Output of a DFT surrogate (not first-principles results):

ML-DFT (r2SCAN) run on KLaO2 (space group Pbcm) finished: mean longitudinal polar phonon = 55.3 meV
ML-DFT (r2SCAN) run on RaEu₂F₈ (space group P3m1), (0001) facet finished: estimated gap at face = 0.99 eV